Machine-learning estimates for possibly hypothetical materials (not calculations)

crystal	space group	case	method	result
Pt(001) in contact with Y$_2$SiO$_5$($\bar{1}$11) (X2 oxyorthosilicate structure)	-	-	ML-r²SCAN+rVV10 with HSE06 band edges	Schottky barrier height for electrons 3.8 eV
Ti2SiBe	P4/mmm	(001) surface	ML-RPBE	energy of hydrogen adsorption with the revised Perdew–Burke–Ernzerhof (RPBE) functional -0.6 eV
Cs$_3$Na$_2$Ag$_5$Te$_5$	#129	(111) slab	ML-r²SCAN+rVV10	specific surface energy 0.4 J m-2
Hf4GaSi	P4/mcc	(101) surface	ML-r2SCAN meta-GGA	work function 3.6 eV